Estimated by a model fitted to DFT

With surrogate HSE06, we obtain for a lutetium atom occupying a hafnium site beside arsenic at an oxygen site in monoclinic HfO2 (remark: shallow levels aren't counted) a transition level for +2/+1 relative to the VBM of 2.35 eV. With estimated HSE06, we obtain for interstitial Be next to interstitial Cu in bixbyite Y2O3 (remark: shallow levels aren't counted) a +3/+1 level relative to the VBM of 3.93 eV. With estimated HSE06, we obtain for the nearest-neighbour pair of Ca at a site normally held by Al and an interstitial N atom in alpha-Al2O3 [R-3c] (remark: shallow levels aren't counted) a transition level above valence band (+1/0) of 1.95 eV. With ML-HSE06, we obtain for the nearest-neighbour configuration of Fe substituting for B and Be occupying one B site in zinc-blende BN (remark: shallow levels aren't counted) an energy of the 0/-1 transition above the valence band top of 1.58 eV. Calculations on an empty O lattice site as a nearest neighbour of a single Mn interstitial in orthorhombic Si2N2O with ML-predicted HSE06 (remark: shallow levels aren't counted) yield a 0/-1 level relative to the VBM of 4.8 eV. With estimated HSE06, we obtain for As on N's site next to interstitial O in wurtzite GaN (remark: shallow levels aren't counted) a transition level for 0/-2 relative to the VBM of 2.55 eV. Calculations on a B atom occupying a Si site paired with a Se atom occupying a Si site in 4H-SiC [P63mc] with surrogate HSE06 (remark: shallow levels aren't counted) yield a +1/0 ionization level above the VBM of 2.36 eV. With surrogate HSE06, we obtain for Hf on Be's site next to Si on Be's site in wurtzite BeO (remark: shallow levels aren't counted) a position of the -2/-3 level above the VBM of 9.18 eV.